Output of a DFT surrogate for possibly hypothetical materials:

Q: What does ML-DFT (r2SCAN) give for melt-quenched amorphous tin gallium tungsten oxide (Ga/(Sn+Ga+W) = 0.17, W/(Sn+Ga+W) = 0.11) (remark: a learned potential made the glass)?
A: The low-frequency dielectric constant is 14.1.

Q: What does ML-DFT (r2SCAN) give for dilute-limit Cu incorporation in bcc molybdenum?
A: The solution enthalpy referenced to the pure solute element is 1.12 eV.

Q: What does ML-DFT (r2SCAN) give for Sm2N3Ge5 (Ibam) (remark: 4f levels left out)?
A: The estimated electronic band gap is 0.00 eV.

Task: estimate the ML-DFT (r2SCAN) result for Al4AsC2P (P-6m2).
Answer: estimated electronic band gap 0.00 eV

Q: What does ML-DFT (r2SCAN) give for Mo3P on AlN (0001)?
A: The interfacial energy is 2.31 J m-2.

Q: What does ML-DD-RSH-CAM give for Co on Be's site in BeCN2 (I-42d) (remark: further charges may be stable)?
A: The (0/-1) defect level above the top of the valence band is 5.16 eV.

Task: estimate the ML-r2SCAN+rVV10 with HSE06 band edges result for cubic YZn (110) on a GaGeSe (0001) [R-3m] substrate (remark: this method failed a lab check).
Answer: n-SBH 0.61 eV

Q: What does ML-DFT (r2SCAN) give for LaZnGe2 (Cmcm)?
A: The resistivity ρ at 300 K is 37.0 μΩ-cm.